Calculated results with some random noise added

We ran approximate DFT-r2SCAN on Li migration by the interstitial mechanism in Al2O3 (space group R-3c) (corundum, charge +1) and found that its migration barrier (within the (0 0 1) plane) is 2.89 eV.
We ran approximate DFT-r2SCAN on vacancy-mediated niobium diffusion on the titanium sublattice in TiN (space group #225) (rock-salt) and found that its migration barrier (in all three dimensions) is 4.36 eV.
We ran approximate DFT-HSE06 on C_i migration in ZrO2 (space group #14) (monoclinic, 2- charge state) and found that its migration barrier (within the (1 0 0) plane) is 1.42 eV.
When Co_i migration in SiGe (space group #216) (ordered zinc-blende, neutral charge state, unpaired electrons: 1) is calculated with approximate DFT-r2SCAN (remark: The lowest form's or the saddle's largest moves, in the smaller cell and then in HSE06, add up to over 0.8 Å, so HSE06's value is less sure; In HSE06 the form with 3 unpaired electrons is 0.11 eV lower, and its own barrier is 0.89 eV), the migration barrier (in all three dimensions) is 0.88 eV.
We ran approximate DFT-HSE06 on S_i migration in GeO2 (space group #136) (rutile, 2+ charge state) and found that its migration barrier (along [1 1 0]) is 2.5 eV.
When Al_i migration in SrTiO3 (space group #140) (tetragonal, 3+ charge state) is calculated with approximate DFT-r2SCAN, the migration barrier (in all three dimensions) is 0.35 eV.
When Ar_i migration in YF3 (space group #62) (orthorhombic, neutral charge state) is calculated with approximate DFT-r2SCAN (remark: In r2SCAN another form that isn't compact lies up to 0.2 eV below the one that the barrier counts from), the migration barrier (along [0 1 0]) is 0.08 eV.
We ran approximate DFT-r2SCAN on Sb_i migration in ZnTe (space group #216) (zinc-blende, 1- charge state) (remark: The final single points moved r2SCAN's barrier by +0.14 eV, so it depends on the k-points, or on which electronic state a run finds) and found that its migration barrier (in all three dimensions) is 0.66 eV.
When vacancy-mediated sulfur diffusion on the oxygen sublattice in MgO (space group #225) (rock-salt, 2+ charge state) is calculated with approximate DFT-r2SCAN, the migration barrier (in all three dimensions) is 2.39 eV.
When Mn_i migration in Sc2O3 (space group #206) (bixbyite, 3+ charge state, unpaired electrons: 4) is calculated with approximate DFT-HSE06, the migration barrier (in all three dimensions) is 0.8 eV.
When C_i migration in GaP (space group #216) (zinc-blende, 2+ charge state) is calculated with approximate DFT-HSE06, the migration barrier (in all three dimensions) is 0.9 eV.
We ran approximate DFT-r2SCAN on Ni_i migration in BN (space group #216) (zinc-blende, 2+ charge state, unpaired electrons: 2) and found that its migration barrier (in all three dimensions) is 1.33 eV.
When Be_i migration in WS2 (space group #194) (bulk 2H, 2+ charge state) is calculated with approximate DFT-HSE06, the migration barrier (within the (0 0 1) plane) is 0.69 eV.
We ran approximate DFT-r2SCAN on Mo_i migration in InP (space group #216) (zinc-blende, 1+ charge state, unpaired electrons: 5) (remark: The test that the top is a first-order saddle didn't settle) and found that its migration barrier (in all three dimensions) is 1.12 eV.
We ran approximate DFT-r2SCAN on Na_i migration in Ga2O3 (space group #12) (β-phase, 1+ charge state) and found that its migration barrier (along [0 1 0]) is 0.31 eV.
We ran approximate DFT-HSE06 on Ti migration by the vacancy mechanism in SnO2 (space group P42/mnm) (rutile, on Sn's site, paired with a vacancy of Sn, charge -4) and found that its migration barrier (along [0 0 1]) is 3.03 eV.
We ran approximate DFT-r2SCAN on Ga_i migration in YOF (space group #166) (rhombohedral, 1+ charge state) and found that its migration barrier (within the (0 0 1) plane) is 1.91 eV.
We ran approximate DFT-HSE06 on W migration by the interstitial mechanism in CaF2 (space group Fm-3m) (fluorite-type, charge +2) (remark: 4 of the search's elastic bands or relaxations gave no result, which could hide a lower path; r2SCAN's barrier changed by -0.58 eV from the smaller supercell to the larger, so it may not be converged in the cell's size; The program warned of excitonic_instability at the lowest form or on the highest hop, so an electronic state may not be the lowest; At the highest saddle the closed shell isn't the lowest electronic state) and found that its migration barrier (in all three dimensions) is 3.58 eV.
When Ge_i migration in BeO (space group #186) (wurtzite, 4+ charge state) is calculated with approximate DFT-HSE06 (remark: In r2SCAN another form that isn't compact lies up to 0.2 eV below the one that the barrier counts from), the migration barrier (in all three dimensions) is 3.06 eV.
When vacancy-mediated zinc diffusion on the cobalt sublattice in CoSi2 (space group #225) (fluorite-type) is calculated with approximate DFT-r2SCAN, the migration barrier (in all three dimensions) is 3.22 eV.
We ran approximate DFT-HSE06 on vacancy-mediated selenium diffusion on the germanium sublattice in Ge (space group #227) (diamond-cubic, 2- charge state) and found that its migration barrier (in all three dimensions) is 1.1 eV.
We ran approximate DFT-HSE06 on Co_i migration in AlN (space group #186) (wurtzite, 1+ charge state, unpaired electrons: 2) and found that its migration barrier (within the (0 0 1) plane) is 2.03 eV.
We ran approximate DFT-r2SCAN on Zr_i migration in GaSb (space group #216) (zinc-blende, 1+ charge state, unpaired electrons: 3) (remark: If the spin changes on the way, to 1 unpaired electrons, the barrier in r2SCAN could be as low as 1.47 eV) and found that its migration barrier (in all three dimensions) is 1.82 eV.
We ran approximate DFT-HSE06 on Si_i migration in ZnS (space group #216) (zinc-blende, 4+ charge state) (remark: In r2SCAN a form with the displaced host atom further from the guest, or the host further rearranged, lies up to 0.5 eV below the lowest compact form) and found that its migration barrier (in all three dimensions) is 2.63 eV.
When Ru_i migration in ZnO (space group #186) (wurtzite, 3+ charge state, unpaired electrons: 1) is calculated with approximate DFT-HSE06 (remark: The search reached its limit of time before it had tried every likely hop, so a lower path is likelier than usual), the migration barrier (in all three dimensions) is 1.41 eV.
We ran approximate DFT-HSE06 on Hf migration by the interstitial mechanism in In2O3 (space group Ia-3) (bixbyite, charge +4) (remark: In r2SCAN a form with the displaced host atom further from the guest, or the host further rearranged, lies up to 0.9 eV below the lowest compact form) and found that its migration barrier (in all three dimensions) is 1.03 eV.
We ran approximate DFT-r2SCAN on vacancy-mediated gallium diffusion on the lanthanum sublattice in La2O3 (space group #164) (hexagonal, 3- charge state) and found that its migration barrier (within the (0 0 1) plane) is 1.42 eV.
We ran approximate DFT-r2SCAN on Sn_i migration in CdTe (space group #216) (zinc-blende, 2+ charge state) and found that its migration barrier (in all three dimensions) is 0.7 eV.
We ran approximate DFT-r2SCAN on Si_i migration in WSe2 (space group #194) (bulk 2H, 2+ charge state) and found that its migration barrier (within the (0 0 1) plane) is 0.77 eV.
When As_i migration in SnO (space group #129) (tetragonal, 1- charge state) is calculated with approximate DFT-HSE06, the migration barrier (within the (0 0 1) plane) is 0.68 eV.
We ran approximate DFT-HSE06 on Hf_i migration in MoS2 (space group #194) (bulk 2H, neutral charge state) (remark: In r2SCAN a form with the displaced host atom further from the guest, or the host further rearranged, lies up to 0.3 eV below the lowest compact form; If the spin changes on the way, to 2 unpaired electrons, the barrier in r2SCAN could be as low as 1.14 eV) and found that its migration barrier (within the (0 0 1) plane) is 1.92 eV.
We ran approximate DFT-r2SCAN on Zr_i migration in ZnSe (space group #216) (zinc-blende, 2+ charge state, unpaired electrons: 2) (remark: The search reached its limit of time before it had tried every likely hop, so a lower path is likelier than usual; If the spin changes on the way, to 0 unpaired electrons, the barrier in r2SCAN could be as low as 0.74 eV; If the spin changes on the way, to 0 unpaired electrons, the barrier in HSE06 could be as low as 0.90 eV) and found that its migration barrier (in all three dimensions) is 1.4 eV.